C18H20N8CaO2 (P-1, #2)
functional: ML-r2SCAN+rVV10 shifted to the HSE06 gap
refractive index at long wavelengths: 1.74

LiHgInF6 (P-31c, #163)
functional: ML-r2SCAN shifted to the HSE06 gap
refractive index at long wavelengths: 1.552